Output of a DFT surrogate for possibly hypothetical materials (not simulated directly).

formula & method & remark & ρ [g cm⁻³] \\
\hline
amorphous In44Sn41Zr15 oxide & ML-r²SCAN+rVV10 & a learned potential made the glass & 6.52 \\
amorphous As39Te12S49 (at.%) & ML-r²SCAN+rVV10 & a learned potential made the glass & 3.62 \\
amorphous Si0.95Y0.05O0.79N0.79 & ML-r²SCAN+rVV10 & a learned potential made the glass & 2.88 \\
amorphous (HfO2)0.84(BaO)0.16 & ML-r²SCAN+rVV10 & a learned potential made the glass & 8.58 \\